Estimates for ideal, clean interfaces

| compound | theory | remark | result |
|---|---|---|---|
| AgGaTe2(110)/ZnSnSb2(110) junction | ML-r2SCAN+rVV10 | - | interface separation energy 1 J/m² |
| Fm-3m Cu(111) on Im-3m Li(110) | ML-r2SCAN+rVV10 | - | interface separation energy 2.1 J/m² |
| PdGa(110)/PaIr3(110) junction | ML-r2SCAN+rVV10 | - | interface separation energy 4.2 J/m² |
| ZnAl2O4(100)/PtP2(100) junction | ML-r2SCAN+rVV10 | - | interface separation energy 2.1 J/m² |
| Hf3Si2(111)/CaTi2O4(010) junction | ML-r2SCAN+rVV10 | - | interface separation energy 2.5 J/m² |
| FeNi3(110)/SiB3(010) junction | ML-r2SCAN+rVV10 | this method failed a lab check: work of separation | interface separation energy 3.9 J/m² |
| P63/mmc Ta2AlC(0001) on Fm-3m Ir(110) | ML-r2SCAN+rVV10 | - | interface separation energy 6.8 J/m² |
| TiRe(110)/LaCrO3(100) junction | ML-r2SCAN+rVV10 | this method failed a lab check: work of separation | interface separation energy 3.2 J/m² |
| HgPo(100)/PbSe(100) junction | ML-r2SCAN+rVV10 | this method failed a lab check: work of separation | interface separation energy 0.8 J/m² |
| SrCN2(11-20)/FeSe2(101) junction | ML-r2SCAN+rVV10 | - | interface separation energy 0.6 J/m² |
| Zr2Se(100)/LaNi2(110) junction | ML-r2SCAN+rVV10 | - | interface separation energy 2.2 J/m² |
| Ce(111) on YF3(111) (β-YF3 structure) | ML-r2SCAN+rVV10 | this method failed a lab check: a work of adhesion's change between two substrates | work of interfacial separation per unit area 1.1 J/m² |
| film of Zr(0001) on OsO2(101) | ML-r2SCAN+rVV10 | this method has passed no lab check, and failed one on pairs that react | work of interfacial separation per unit area 5.5 J/m² |
| Fm-3m LaH2(110) on Pmn21 TaIrTe4(001) | ML-r2SCAN+rVV10 | - | interface separation energy 1 J/m² |
| Pb(100)/Gd2Ti2O7(100) junction | ML-r2SCAN+rVV10 | this method failed a lab check: work of separation | interface separation energy 0.5 J/m² |
| TaGe2(10-11)/TlSbTe2(11-20) junction | ML-r2SCAN+rVV10 | this method failed a lab check: work of separation | interface separation energy 1 J/m² |
| Ti(0001)/BaO2H2(001) junction | ML-r2SCAN+rVV10 | this method failed a lab check: work of separation | interface separation energy 1.4 J/m² |
| LaCu2(10-10)/Ca2PI(0001) junction | ML-r2SCAN+rVV10 | this method failed a lab check: work of separation | interface separation energy 0.7 J/m² |
| Zr(10-11)/Sr3V2O8(0001) junction | ML-r2SCAN+rVV10 | this method failed a lab check: work of separation | interface separation energy 1.4 J/m² |
| ThTe(110)/WSi2(110) junction | ML-r2SCAN+rVV10 | - | interface separation energy 2.5 J/m² |
| TlCl(100)/hexagonal GaN(11-20) junction | ML-r2SCAN+rVV10 | - | interface separation energy 0.5 J/m² |
| P-1 Nb2Se9(001) on Pnma SrHfO3(101) | ML-r2SCAN+rVV10 | - | interface separation energy 0.5 J/m² |
| YAg(110)/SrCaSn(100) junction | ML-r2SCAN+rVV10 | this method failed a lab check: work of separation | interface separation energy 1.1 J/m² |
| film of TiN(001) on Ti-terminated Ti2SnC(0001) | ML-r2SCAN+rVV10 | this method has passed no lab check, and failed one on pairs that react | work of interfacial separation per unit area 3 J/m² |